Within ML-r2SCAN+U+rVV10, CoFeO2Cl2 in Pmm2 is found to have an electron density of states mass of 7.9 m_e.
BePtBr₆ in C222₁ was studied in ML-r2SCAN+rVV10, where its electron density of states mass equals 5.4 m_e.
Zn₉Se₄S₄Cl₂ in I4̄3m was studied in ML-r2SCAN+rVV10, where its electron density of states mass equals 0.218 m_e.
Within ML-r2SCAN+rVV10, PuBr₂Cl₄ in C2/m is found to have an electron density of states mass of 11.7 m_e.
Within ML-r2SCAN+U, Ca₇MnSi₄O₁₆ in P1̄ is found to have an electron density of states mass of 0.45 m_e.
P₃N₃Cl₃F₃ in Cmc2₁ was studied in ML-r2SCAN+rVV10, where its electron density of states mass equals 0.94 m_e.
C₁₂H₁₄MnN₄O₄ in Fdd2 was studied in ML-r2SCAN+rVV10, where its electron density of states mass equals 7.9 m_e.
SrCaNd₄Co₂O₁₀ in P2₁ was studied in ML-r2SCAN+U, where its electron density of states mass equals 2.7 m_e.
Within ML-r2SCAN+rVV10, PuI2F in R3m is found to have an electron density of states mass of 11.3 m_e.
Tl₂Ti₂S₇ in Fd3̄m was studied in ML-r2SCAN, where its electron density of states mass equals 0.39 m_e.
Cs₃ReO₅ in Cmcm was studied in ML-r2SCAN, where its electron density of states mass equals 3.1 m_e.
SrCaZr₂O₆ in Imm2 was studied in ML-r2SCAN, where its electron density of states mass equals 1.22 m_e.
Within ML-r2SCAN, magnesium molybdate (MgMoO₄) in I4₁/amd is found to have an electron density of states mass of 2.67 m_e.
Within ML-r2SCAN+rVV10, C₄H₉MgCl₃N₂O in P2₁/c is found to have an electron density of states mass of 8.1 m_e.
Rb₄Al₂Hg₅Au₂Se₁₁ in P2₁/c was studied in ML-r2SCAN+rVV10, where its electron density of states mass equals 0.34 m_e.
Within ML-r2SCAN, Zn3CuB8C8 in Pnnm is found to have an electron density of states mass of 1.30 m_e.
Te₁₈H₁₆O₅ in P1̄ was studied in ML-r2SCAN+rVV10, where its electron density of states mass equals 1.56 m_e.
C₁₁H₁₇N₅S₂ in P1̄ was studied in ML-r2SCAN+rVV10, where its electron density of states mass equals 6.6 m_e.
FrTl₃Br₈ in P3̄m1 was studied in ML-r2SCAN+rVV10, where its electron density of states mass equals 1.14 m_e.
Within ML-r2SCAN+rVV10, K6MnTe4 in P63mc is found to have an electron density of states mass of 0.33 m_e.
Within ML-r2SCAN+U+rVV10, KPuTl₈W₃Cl₂₄ in P2₁/c is found to have an electron density of states mass of 8.7 m_e.
CsRu₄Br₁₁ in P4/mmm was studied in ML-r2SCAN+rVV10, where its electron density of states mass equals 8.0 m_e.
Within ML-r2SCAN, Y₂MoO₃(TeO₃)₃ in I4̄m2 is found to have an electron density of states mass of 5.3 m_e.
Within ML-r2SCAN+rVV10, NH₄MgF₃ in P2₁/c is found to have an electron density of states mass of 0.52 m_e.
Within ML-r2SCAN+U+rVV10, BaCrCl₄ in C2/m is found to have an electron density of states mass of 5.9 m_e.
Within ML-r2SCAN+U, Ba2Co2AlF11 in P32 is found to have an electron density of states mass of 29 m_e.
Within ML-r2SCAN+rVV10, H₁₆Se₂N₁₉O₈ in Cm is found to have an electron density of states mass of 10.5 m_e.
Within ML-r2SCAN+U+rVV10, Cs₂TlVCl₆ in Fm3̄m is found to have an electron density of states mass of 7.2 m_e.
C22H16P6O10Cu in P-1 was studied in ML-r2SCAN+rVV10, where its electron density of states mass equals 11.4 m_e.
Within ML-r2SCAN, Ti₂Ir₂InBi in I4̄2d is found to have an electron density of states mass of 1.35 m_e.
Within ML-r2SCAN, K₂LiCoH₆ in P3̄m1 is found to have an electron density of states mass of 2.42 m_e.
Within ML-r2SCAN+rVV10, NaCuThTe₃ in Cmcm is found to have an electron density of states mass of 1.14 m_e.